# Machine-learning estimates for materials that may not exist (not first-principles results)

triclinic BaCr2SnS5 (001) [P-1] by ML-r²SCAN => γ_surf 0.35 J/m²
monoclinic NaZn(SO4)F (201) [C2/c], from the bulk band edges by ML-HSE => ionization potential 8.68 eV
a-Ge0.64Sc0.14Al0.12La0.1O1.03N0.53 by ML-HSE (remark: a learned potential made the glass) => estimated band gap (tail states included) 3.86 eV
LuTe3 homobilayer by ML-r2SCAN+rVV10 (remark: this method failed a lab check) => separation work 0.391 J/m²
trigonal Bi2ZrK2S6 [P-31m] by ML-HSE => estimated VBM–CBM gap 2.37 eV
LaNdZn10In [R3m] by ML-r²SCAN (remark: 4f levels left out) => estimated VBM–CBM gap 0.00 eV
orthorhombic LaAuGa2 (112) [Cmcm] by ML-r²SCAN => r2SCAN-calculated hydrogen adsorption energy ΔE_H -0.26 eV
LaMg3(111) (Fm-3m)/SrCuAs(11-20) (P63/mmc) stack by ML-r2SCAN+rVV10 (remark: this method failed a lab check) => interface separation energy 1.58 J/m²
BaNa2SrP2O8 [Cm] by ML-r²SCAN (remark: without LO-TO splitting) => maximum zone-center phonon frequency (no LO-TO splitting) 1087 cm^-1
LuGd2O4Cl [P4/mmm] by ML-r²SCAN => static dielectric constant κ 17.1
amorphous Hf71Mo29 oxide by ML-r2SCAN with HSE06's shift (remark: a learned potential made the glass; this method failed a lab check) => estimated optical band gap Eg from the Tauc plot 3.93 eV
BiIn3S4 [Cc], interstitial H by an ML model of the study of a defect (r2SCAN+rVV10, against HSE06's band edges) (remark: further charges may be stable) => E_f(defect) at EF = (EV + EC)/2 for the most favorable chemical potentials 0.49 eV
body-centered cubic V, Ta at infinite dilution by ML-r²SCAN => dissolution energy from the elemental solute 0.11 eV
Ga2AsP(110)/Pd3B interface by ML-r²SCAN => γ_int 0.34 J/m²
Rb4ZnSiO5 [P-1], (010) surface by ML-r²SCAN => ionization potential 2.54 eV
Pm-3m NiAl(110) on P63/m Sr3GaN3(0001) by ML-r2SCAN+rVV10 with HSE06 band edges (remark: this method failed a lab check) => Ec − EF at the interface -0.46 eV
Al4GeS4 [I-4] by ML-HSEsol => high-frequency dielectric constant ε∞ 5.89
triclinic Be4NiO5 [P-1] by ML-r2SCAN+U => electron effective mass 14.7 mₑ
BaSr3Ir [Pmn21], (100) surface by ML-r2SCAN+rVV10 => workfunction 2.49 eV
BiOI monolayer contacted by ZrSiTe by ML-r2SCAN+rVV10 => unrelaxed work of separation W_sep 0.22 J/m²
BaO-terminated BaZrO3(001)/Mo(110) interface by ML-r2SCAN+rVV10 (remark: this method failed a lab check) => work of interfacial separation per unit area 0.93 J/m²
triclinic BaSr3Bi4O12 [P1] by ML-r²SCAN => elastic shear modulus 51 GPa
orthorhombic Cd31NiO32 [Fmm2] by ML-r²SCAN => estimated VBM–CBM gap 0.00 eV
HgZnS (Hg fraction 0.5)–GaAs heterointerface, pseudomorphic on GaP(001) by ML-HSE06 + SOC (remark: this method failed a lab check) => conduction band step from Hg0.5Zn0.5S to GaAs 0.89 eV